ML-r2SCAN meta-GGA gives Na3RhH6 (Pnma) an effective mass of electrons of 0.71 m0. ML-r2SCAN with HSE06 band edges gives a Cl_O center in lithium peroxide (Li2O2) (P63/mmc) (remark: further charges may be stable) a trap level E_t − E_v (+1/0) of 0.95 eV. ML-r2SCAN+rVV10 predicts that Rh(111) on TaC(001) (rock salt structure) (remark: this method failed a lab check) has a work of separation of 3.87 J/m^2. ML-r2SCAN+rVV10 gives Cu3V8 (R-3) a bulk modulus K of 169 GPa. ML-r2SCAN+rVV10 with HSE06 band edges gives La-terminated lanthanum oxyorthosilicate (010) covered by rhenium(0001) a Schottky barrier to the conduction band of 2.30 eV. ML-HSE06 + SOC gives In0.25Al0.75As/In0.875Al0.125As on In0.5Al0.5As(001) (remark: this method failed a lab check) a conduction-band edge of In0.875Al0.125As above that of In0.25Al0.75As of -0.82 eV. ML-r2SCAN meta-GGA gives the (221) surface of VO2F (Cc) an ionization energy of 8.66 eV. ML-r2SCAN meta-GGA gives BaCu2Ga3 (Cmcm) a plasma frequency ω_p of 3.01 eV.